Ge1 Na2 S4 Zn1 (space group Pnma), for T = 300 K by ML-r2SCAN → k$_{L}$ (no isotope scattering) 1.32 W/(m K)
Mg5MnO6 (space group C2/m), at 300 K by ML-r2SCAN+U → k$_{L}$ (no isotope scattering) 20.0 W/(m K)
CsBaSb (space group Pnma), at 300 K by ML-r2SCAN → k$_{L}$ (no isotope scattering) 0.56 W/(m K)
O24 Pb4 Po3 Y8 Zr1 (space group Pm), for T = 300 K by ML-r2SCAN → k$_{L}$ (no isotope scattering) 1.71 W/(m K)
MnPtWO6 (space group C2), at 300 K by ML-r2SCAN+U → k$_{L}$ (no isotope scattering) 7.1 W/(m K)
O8 Sr3 Ta2 (space group R-3m), for T = 300 K by ML-r2SCAN → k$_{L}$ (no isotope scattering) 1.59 W/(m K)
BeSnNP (space group I212121), temperature: 300 by ML-r2SCAN → isotopically pure average lattice thermal conductivity at 300 K (r2SCAN, BTE) 26.5 W/(m K)
Ag1 O8 Re2 Tl1 (space group P2$_{1}$/m), for T = 300 K by ML-r2SCAN+U → k$_{L}$ (no isotope scattering) 0.56 W/(m K)
Gd1 Lu7 O12 (space group I2$_{1}$2$_{1}$2$_{1}$), for T = 300 K by ML-r2SCAN → k$_{L}$ (no isotope scattering) 11.9 W/(m K)
N2 Na1 V1 (space group Pna2$_{1}$) by ML-r2SCAN → isotopically pure average lattice thermal conductivity at 300 K (r2SCAN, BTE) 7.0 W/(m K)
Ga2 Li2 Mg1 Pb1 S5 Se2 (space group P6$_{3}$mc) by ML-r2SCAN → isotopically pure average lattice thermal conductivity at 300 K (r2SCAN, BTE) 5.4 W/(m K)
Ag2 Cd1 Ge1 Te4 (space group I-4), temperature: 300 by ML-r2SCAN+rVV10 → isotopically pure average lattice thermal conductivity at 300 K (r2SCAN, BTE) 0.79 W/(m K)